At the ML-RPBE level, FeCo2PtTe6(0001) surface (P-31m) shows an E_ads of CH3 (RPBE) of 1.2 eV.

According to ML-DFT (r2SCAN), silver(I) dichromate (C2/m) has a hole effective mass mh* of 1.9 m0.

According to ML-r2SCAN+rVV10 with HSE06 band edges, a CrBr3(0001)/Cu3NbSe4(110) stack has a valence band lineup (CrBr3 measured from Cu3NbSe4) of -2.0 eV.

According to ML-r2SCAN+rVV10, Hf7ZrSe7SO8 (C2/c) has an effective mass of electrons of 0.7 m0.

According to ML-r2SCAN+D3, amorphous Si11As5S84 (remark: a learned potential made the glass) has an estimated electronic gap not counting tail states of 2.5 eV.

According to ML-r2SCAN+rVV10, Rb2MnSnH6 (Fm-3m) has an estimated E_gap of 0.5 eV.

According to ML-DFT (r2SCAN), the (100) surface of ZnZrO3 (Amm2) has a surface energy σ of 0.9 J m⁻².

According to ML-DFT (r2SCAN), Ti3Zr2Bi5(201) surface (P2/c) has a vacuum work function of 4.1 eV.

According to ML-r2SCAN+rVV10, strontium phosphide (P4/nbm) has an effective mass of electrons of 0.4 m0.

According to ML-r2SCAN+rVV10, LuCuS2 (P3m1) has a hole effective mass mh* of 0.8 m0.

At the ML-r2SCAN with HSE06 band edges level, a Mg antisite on the Bi site (Mg_Bi) in Mg6Bi2PN (Fm-3m) (remark: further charges may be stable) shows an E(0/-) - E_VBM of 0.7 eV.

According to ML-HSE06 with spin–orbit coupling, the Al0.25Ga0.75P0.3125Sb0.6875/Hg0.4375Cd0.5625S heterojunction, strained to InP (001) (remark: this method failed a lab check) has a valence band lineup (Al0.25Ga0.75P0.3125Sb0.6875 measured from Hg0.4375Cd0.5625S) of 1.3 eV.

At the ML-r2SCAN+U and HSE06 level, MnTiSnO6 (P42nm) shows a static dielectric constant ε0 of 25.

At the ML-DFT (r2SCAN) level, Ca10SiAgPt4 (Fd-3m) shows a ΔEf of -0.7 eV atom⁻¹.

According to ML-r2SCAN+rVV10, Rb4Nb2Ag2Se7S (P-1) has a hole effective mass mh* of 3.0 m0.

According to ML-r2SCAN with HSE06 band edges, an O atom occupying a N lattice site (O_N) in CaBe2BiN11 (Pc) (remark: further charges may be stable) has an E(+/0) - E_VBM of 1.6 eV.

According to ML-r2SCAN+rVV10 with HSE06 band edges, a SrHfO3(010)/TmOI(001) stack (remark: 4f levels left out) has a valence band lineup (SrHfO3 measured from TmOI) of 0.5 eV.

According to ML-DFT (r2SCAN), HfO2 covered by crystalline W3VN4, with 7 interfacial O atoms per nm² (remark: a learned potential made the glass; this method failed a lab check) has an effective work function of 5.3 eV.

At the ML-r2SCAN+rVV10 level, amorphous Sc50Ta32Hf18 oxide (remark: a learned potential made the glass) shows a ΔEf of -3.5 eV atom⁻¹.

At the ML-DFT (r2SCAN) level, NaZr2S3 (P-3m1) shows a shear modulus of 43 GPa.

At the ML-r2SCAN+rVV10 level, WS2 monolayer contacted by Rh(111) shows a rigid work of separation of 1.4 J m⁻².

At the ML model of a learned potential level, amorphous Ga12Se74S14 shows a ρ of 4.0 g/cm3.

At the ML-r2SCAN+rVV10 with HSE06 band edges level, a Ca2Sn(001)/AlP(100) stack shows a valence band lineup (Ca2Sn measured from AlP) of 1.9 eV.

According to ML-r2SCAN+rVV10 with HSE06 band edges, Cmc21 Ge2ON2(010) on P2/c InNbO4(110), fit 2 has a valence band lineup (Ge2ON2 measured from InNbO4) of 1.1 eV.